Estimates, from a fitted model

Table. ML-estimated electron affinity [eV].
SeF4 (P212121), 3.7
TiH6CI3N, 4.1
CH6NSnF3, 2.4
LaGe3N5, 2.6